| Compound | Space group | Functional | Remark | Result |
|---|---|---|---|---|
| Bi (0001)/MgTiO₃ (10−14) (ilmenite type) interface | - | ML-r²SCAN+rVV10 with HSE06 band edges | - | electron barrier 1.21 eV |
| TaB₂ (10-11)/LuIr₂ (111) stack | - | ML-r²SCAN+rVV10 | this method failed a lab check | work of separation 4.02 J/m² |
| C10H13CuN3O6 | P-1 | ML-r²SCAN+rVV10 | - | hole mass 18.6 m_e |
| amorphous As53Se47 | - | an ML model of a learned potential | - | density 4.28 g/cm³ |
| Sc₃Bi₂P | P-3m1 | ML-DFT (r2SCAN) | - | plasma frequency 2.78 eV |
| C₇H₆N₆O₂ | P-1 | ML-r²SCAN+rVV10 | - | formation energy -0.04 eV per atom |
| SiH2S | Amm2 | ML-hybrid DFT (HSE06) | - | estimated band gap 4.03 eV |
| P63/mcm Ta5N6(0001) on Pnma TiSi(001) | - | ML-r²SCAN+rVV10 | this method failed a lab check | work of separation 2.69 J/m² |
| amorphous As17Ge5Si10Te68 | - | ML-r²SCAN+D3 | a learned potential made the glass | estimated gap without tail states 1.05 eV |
| amorphous Sb7Te65S28 | - | ML-r²SCAN+rVV10 | a learned potential made the glass | density 5.05 g/cm³ |
| amorphous Hf61Al25Fe14 oxynitride with 28% N | - | ML-r²SCAN+rVV10 | a learned potential made the glass | Young's modulus 155 GPa |
| InSbS | Pnma | ML-DFT (r2SCAN) | - | hole mass 0.59 m_e |
| Ag₆RhF₁₂ | R-3 | ML-DFT (r2SCAN) | without LO-TO splitting | highest zone-center phonon frequency 518 cm⁻¹ |
| amorphous Ta₀.₅₈Si₀.₄₂O₁.₉₃₂N₀.₂₃₉ | - | ML-hybrid DFT (HSE06) | a learned potential made the glass | estimated gap with tail states 3.96 eV |
| Sr₆NbV₂Cu₆F₃₆ | P-1 | ML-hybrid DFT (HSE06) | - | electronic permittivity 2.40 |
| scandium in nickel at 600 K | - | ML-DFT (r2SCAN) | - | free energy of segregation to grain boundaries -0.94 eV |